Crystal  Functional  Unrelaxed W_sep [J m⁻²]
1L-SnSe/tungsten disilicide (110)  ML-r²SCAN+rVV10  1.54
1L-PdS2/niobium nitride (100)  ML-r²SCAN+rVV10  2.51
monolayer WSe2 on TiN(100)  ML-r²SCAN+rVV10  0.64
1L-TiS3/bismuth (0001)  ML-r²SCAN+rVV10  0.35
1L-WS2/antimony (01-12)  ML-r²SCAN+rVV10  0.35
1L-phosphorene/arsenic (0001)  ML-r²SCAN+rVV10  0.31
monolayer WSSe (Se side down) on RhTe2  ML-r²SCAN+rVV10  0.31
1L-phosphorene/osmium (0001)  ML-r²SCAN+rVV10  3.72